{"compound": "glassy Si–Nb–O (21.9 at.% Si, 9.8 at.% Nb and 68.3 at.% O)", "method": "ML-r²SCAN+rVV10", "remark": "a learned potential made the glass", "mass density [g/cc]": 2.8}
{"compound": "glassy Zr–Ba–Al–O (23.6 at.% Zr, 10.9 at.% Ba, 3 at.% Al and 62.5 at.% O)", "method": "ML-r²SCAN+rVV10", "remark": "a learned potential made the glass", "mass density [g/cc]": 5.2}
{"compound": "glassy GeSiSe (atomic ratio Ge:Si:Se = 3:35:62)", "method": "ML-r²SCAN+rVV10", "remark": "a learned potential made the glass", "mass density [g/cc]": 3.3}
{"compound": "glassy In–Ca–Ta–O (26.9 at.% In, 12 at.% Ca, 2.5 at.% Ta and 58.6 at.% O)", "method": "ML-r²SCAN+rVV10", "remark": "a learned potential made the glass", "mass density [g/cc]": 6.0}
{"compound": "melt-quenched amorphous CuAlW (atomic ratio Cu:Al:W = 52:37:11)", "method": "ML-r²SCAN", "remark": "a learned potential made the glass", "mass density [g/cc]": 7.8}
{"compound": "amorphous Se75W20Ge5 oxide", "method": "ML-r²SCAN+rVV10", "remark": "a learned potential made the glass", "mass density [g/cc]": 4.7}
{"compound": "amorphous Fe61B27W12", "method": "ML-r²SCAN", "remark": "a learned potential made the glass", "mass density [g/cc]": 9.3}
{"compound": "amorphous Ge20Se53Te27", "method": "ML-r²SCAN+rVV10", "remark": "a learned potential made the glass", "mass density [g/cc]": 4.6}
{"compound": "amorphous Al46La23Si20Ba11 oxide", "method": "ML-r²SCAN+rVV10", "remark": "a learned potential made the glass", "mass density [g/cc]": 4.1}
{"compound": "amorphous Hf78Al22 oxynitride with 8% N", "method": "ML-r²SCAN+rVV10", "remark": "a learned potential made the glass", "mass density [g/cc]": 8.6}
{"compound": "amorphous Sc34As34Sn32 oxide", "method": "ML-r²SCAN+rVV10", "remark": "a learned potential made the glass", "mass density [g/cc]": 4.9}
{"compound": "glassy Si–Hf–O–N (26.8 at.% Si, 8 at.% Hf, 56.8 at.% O and 8.5 at.% N)", "method": "ML-r²SCAN+rVV10", "remark": "a learned potential made the glass", "mass density [g/cc]": 3.8}
{"compound": "glassy SbSeS (atomic ratio Sb:Se:S = 33:49:18)", "method": "ML-r²SCAN+rVV10", "remark": "a learned potential made the glass", "mass density [g/cc]": 4.8}
{"compound": "amorphous Ga47S7Te32Se14", "method": "ML-r²SCAN+rVV10", "remark": "a learned potential made the glass", "mass density [g/cc]": 5.1}
{"compound": "glassy Hf–Zr–Sc–O–N (31.6 at.% Hf, 3.9 at.% Zr, 3.5 at.% Sc, 30.5 at.% O and 30.5 at.% N)", "method": "ML-r²SCAN+rVV10", "remark": "a learned potential made the glass", "mass density [g/cc]": 9.2}
{"compound": "glassy Hf–Ba–Nb–La–O–N (24.7 at.% Hf, 9.6 at.% Ba, 5 at.% Nb, 2.5 at.% La, 23.2 at.% O and 34.8 at.% N)", "method": "ML-r²SCAN+rVV10", "remark": "a learned potential made the glass", "mass density [g/cc]": 7.8}
{"compound": "amorphous Si60Mg24Ba16 oxide", "method": "ML-r²SCAN+rVV10", "remark": "a learned potential made the glass", "mass density [g/cc]": 3.2}
{"compound": "glassy MoS (atomic ratio Mo:S = 27:73)", "method": "ML-r²SCAN+rVV10", "remark": "a learned potential made the glass", "mass density [g/cc]": 3.7}
{"compound": "glassy B–Ga–Sn–O (18 at.% B, 11.5 at.% Ga, 8.8 at.% Sn and 61.8 at.% O)", "method": "ML-r²SCAN+rVV10", "remark": "a learned potential made the glass", "mass density [g/cc]": 4.3}
{"compound": "amorphous Ge4Se73S23", "method": "ML-r²SCAN+rVV10", "remark": "a learned potential made the glass", "mass density [g/cc]": 3.7}
{"compound": "amorphous Si64La21Al15 oxynitride with 71% N", "method": "ML-r²SCAN+rVV10", "remark": "a learned potential made the glass", "mass density [g/cc]": 3.9}
{"compound": "amorphous Mo58Zr27Hf15 oxide", "method": "ML-r²SCAN+rVV10", "remark": "a learned potential made the glass", "mass density [g/cc]": 5.5}
{"compound": "glassy ZnZrS (atomic ratio Zn:Zr:S = 51:12:37)", "method": "ML-r²SCAN+rVV10", "remark": "a learned potential made the glass", "mass density [g/cc]": 4.9}
{"compound": "amorphous Zn69Fe23La8 oxide", "method": "ML-r²SCAN+rVV10", "remark": "a learned potential made the glass", "mass density [g/cc]": 5.6}
{"compound": "glassy Si–La–O–N (33.2 at.% Si, 5.4 at.% La, 35 at.% O and 26.4 at.% N)", "method": "ML-r²SCAN+rVV10", "remark": "a learned potential made the glass", "mass density [g/cc]": 3.4}
{"compound": "amorphous Ti74Zr26 oxynitride with 50% N", "method": "ML-r²SCAN+rVV10", "remark": "a learned potential made the glass", "mass density [g/cc]": 4.6}
{"compound": "amorphous Bi35Si35Al30 oxide", "method": "ML-r²SCAN+rVV10", "remark": "a learned potential made the glass", "mass density [g/cc]": 5.1}
{"compound": "glassy In–Si–O (18.2 at.% In, 18.2 at.% Si and 63.6 at.% O)", "method": "ML-r²SCAN+rVV10", "remark": "a learned potential made the glass", "mass density [g/cc]": 4.5}
{"compound": "amorphous Si62Al29Ca9 oxynitride with 42% N", "method": "ML-r²SCAN+rVV10", "remark": "a learned potential made the glass", "mass density [g/cc]": 2.9}
{"compound": "glassy GeAsSe (atomic ratio Ge:As:Se = 41:36:23)", "method": "ML-r²SCAN+rVV10", "remark": "a learned potential made the glass", "mass density [g/cc]": 4.9}
{"compound": "amorphous Sb36Ge9Se24Te31", "method": "ML-r²SCAN+rVV10", "remark": "a learned potential made the glass", "mass density [g/cc]": 5.5}
{"compound": "glassy SnSbTeSe (atomic ratio Sn:Sb:Te:Se = 18:41:9:32)", "method": "ML-r²SCAN+rVV10", "remark": "a learned potential made the glass", "mass density [g/cc]": 5.8}